Output of a DFT surrogate for real and hypothetical materials.

| compound | symmetry | system | method | remark | acceptor ionization energy (1-/0) [eV] |
|---|---|---|---|---|---|
| NbLaCa2O6 | R3, #146 | W_{Nb} | ML-r²SCAN with HSE06 band edges | further charges may be stable | 4.54 |
| GeTe2O8 | C2/m, #12 | Te_{Ge} | ML-r²SCAN with HSE06 band edges | further charges may be stable | 2.84 |
| RaAgAuGeS4 | P21212 | Ge vacancy | ML-HSE06 | further charges may be stable | 0.86 |
| AgZnInTe3 | Cm | I on Te's site | ML-DD-RSH-CAM | further charges may be stable | 1.36 |
| AgGaO2 (silver gallium oxide) | R-3m, #166 | Mg_{Ga} | ML-r²SCAN with HSE06 band edges | further charges may be stable | 0.10 |
| Ba5Ta4O15 | P-3m1 | V on Ta's site | ML-r²SCAN with HSE06 band edges | further charges may be stable | 3.45 |
| Na2HgO2 | I4/mmm | interstitial H | ML-DD-RSH-CAM | further charges may be stable | 4.11 |
| Bi2P4O13 | C2/c, #15 | F_{O} | ML-DD-RSH-CAM | further charges may be stable | 5.86 |